Estimates for ideal, clean interfaces

Co2FeSi(110)/copper gallium diselenide (101) interface by estimated r²SCAN+rVV10 (remark: this method failed a lab check: work of separation) => work of separation 1.6 J/m²
VNi3(112)/RuAl2(111) interface by estimated r²SCAN+rVV10 (remark: this method failed a lab check: work of separation) => work of separation 3.7 J/m²
lanthanum(001) on top of calcium stannate (001) by estimated r²SCAN+rVV10 (remark: this method failed a lab check: a work of adhesion's change between two substrates) => work of separation 3.2 J/m²
LiZn(100)/iron palladium (001) interface by estimated r²SCAN+rVV10 => work of separation 2.8 J/m²
P-3m1 HfTe2(0001) on P-3m1 La2O3(0001) by estimated r²SCAN+rVV10 (remark: this method failed a lab check: work of separation) => work of separation 0.5 J/m²
rubidium hexachlorostannate (111)/GST124(0001) interface by estimated r²SCAN+rVV10 => work of separation 0.2 J/m²
CZTS(100)/bismuth oxychloride (001) interface by estimated r²SCAN+rVV10 => work of separation 0.2 J/m²
vanadium(111)/Co2Al9(101) interface by estimated r²SCAN+rVV10 => work of separation 4.2 J/m²
Pm-3m CoAl(100) on I41/a BaWO4(001) by estimated r²SCAN+rVV10 (remark: this method failed a lab check: work of separation) => work of separation 1.6 J/m²
chromium aluminum carbide (0001)/Mo3Ga(100) interface by estimated r²SCAN+rVV10 => work of separation 5.2 J/m²
C2/m Hf2Te(100) on Pm-3m CsAu(110) by estimated r²SCAN+rVV10 (remark: this method failed a lab check: work of separation) => work of separation 1 J/m²
beryllium(0001) on top of ditungsten carbide (111) by estimated r²SCAN+rVV10 (remark: this method has passed no lab check, and failed one on pairs that react) => work of separation 3.2 J/m²